* AlSb₀.₅As₀.₅/In₀.₆₂₅Al₀.₃₇₅As₀.₅Sb₀.₅ interface, coherently strained to (001)-oriented InP: ML-HSE06 + SOC predicted first layer's gap 1.55 eV